{"compound": "ZrSiO4(100) [I4_1/amd]/CdCN2(01-12) [R-3m]", "method": "ML-r2SCAN+rVV10", "remark": "this method failed a lab check", "work of interfacial separation [J m-2]": 0.98}
{"compound": "BiY3Na4O8", "space_group": "R-3m", "system": "Mg dopant on a Na site, in the growth that favours it most", "method": "ML-r2SCAN with HSE06 band edges", "remark": "further charges may be stable", "defect formation energy with E_F halfway between the VBM and CBM [eV]": 1.46}
{"compound": "LiYSiO4", "space_group": "P21/c", "method": "ML-r2SCAN", "B_0 [GPa]": 112}
{"compound": "In5Cu4Ti", "space_group": "Cmmm", "method": "ML-r2SCAN", "B_0 [GPa]": 91}
{"compound": "Ni8Zn", "space_group": "I4/mmm", "system": "(100) surface", "method": "ML-r2SCAN", "E_vac − E_F [eV]": 4.47}
{"compound": "Fd-3m La2Hf2O7(110) on P63/mmc MoTe2(0001)", "method": "ML-r2SCAN+rVV10", "remark": "this method failed a lab check", "work of interfacial separation [J m-2]": 0.30}
{"compound": "C2H8N2S2Zn2", "space_group": "Pbca", "method": "ML-r2SCAN and r2SCAN+rVV10", "static dielectric constant ε_0": 5.60}
{"compound": "BaMgGaGe2", "space_group": "I-4m2", "method": "ML-r2SCAN", "formation energy per atom [eV per atom]": -0.45}